Machine-learned estimates follow: all values approximate what the named method would give, and none is a calculation or measurement. Some random noise has been added.

Method: ML-estimated DFT-r2SCAN; property: relaxed separation work (lower of the values for leaving the impurity on the film or on the substrate); structure: the interface between Mo(110) and β-gallia-type Ga2O3(100) containing 1.0e15 N atoms per square centimetre (remark: not checked against measurements); value: 0.6 J/m².
ML-estimated DFT-r2SCAN work of adhesion (energy per area to part the interface into relaxed surfaces, leaving the impurity where the energy is lower) for Os(0001) on YF3(001) with B at a dose of 8.0e14 cm^-2 between them (remark: not checked against measurements): 0.44 J/m².
If ML-estimated DFT-r2SCAN is used for the Rh(111)/LiGaO2(010) junction incorporating Mg at 8.7 atoms per nm² (remark: not checked against measurements), the resulting work of separation after relaxation is 2.1 J/m².
For TiN(001) on TiSi-ended Ti5Si3(0001) with 0.17 ML of F trapped beneath the film (remark: this method has passed no lab check, and failed one on pairs that react), we find the ML-estimated r²SCAN+rVV10 film-substrate work of separation (including relaxation, with the impurity remaining on the surface where it is more stable) to be 1.0 J/m².
With exchange and correlation described by ML-estimated r²SCAN+rVV10, the relaxed work of adhesion for YTaO4(-111) coated with Cd(0001), with N at 2.9 atoms per nm² at the boundary (remark: this method failed a lab check: a work of adhesion's change between two substrates) is about 0.78 J/m².
The table lists the ML-estimated DFT-r2SCAN relaxed work of separation for the Tl(0001)/Pd2Si(0001) boundary decorated with 4.8 atoms/nm² of S (remark: not checked against measurements) as 0.8 J/m².
For reference, the ML-estimated r²SCAN+rVV10 interfacial work of separation for the interface between NiAl(110) and MoSi2(001) containing Si at 11.4 atoms per nm² (remark: this method has passed no lab check, and failed one on pairs that react) is 2.3 J/m².
